Formula & Method & Remark & Valence offset (film less substrate) [eV] \\
\hline
film of MgV$_2$O$_6$(001) [C2/m] on ZrSe$_2$(0001) [P-3m1] & ML-r²SCAN+rVV10 with HSE06 band edges & - & -1.92 \\
film of FeAs$_2$(101) [Pnnm] on CdTe(11-20) [P6$_3$mc] & ML-r²SCAN+rVV10 with HSE06 band edges & - & 0.36 \\
film of RbSmSe$_2$(0001) [R-3m] on BiNbO$_4$(010) [Pnna], coincidence cell 2 & ML-r²SCAN+rVV10 with HSE06 band edges & 4f levels left out & 1.98 \\
film of ZnIn$_2$Te$_4$(100) [I-4] on CaCN$_2$(01-12) [R-3m] & ML-r²SCAN+rVV10 with HSE06 band edges & - & -0.25 \\
film of GaSb(110) [F-43m] on SrCu$_2$O$_2$(101) [I4$_1$/amd], coincidence cell 2 & ML-r²SCAN+rVV10 with HSE06 band edges & - & 1.09 \\
film of Ca$_3$SnO(100) [Pm-3m] on ZnAs(001) [Pbca] & ML-r²SCAN+rVV10 with HSE06 band edges & - & 1.21 \\
film of RbBr(100) [Fm-3m] on B$_6$O(10-11) [R-3m] & ML-r²SCAN+rVV10 with HSE06 band edges & - & -2.17 \\
Pnma GeSe(001) on F-43m InP(111)B, fit 2 & ML-r²SCAN+rVV10 with HSE06 band edges & - & 0.22 \\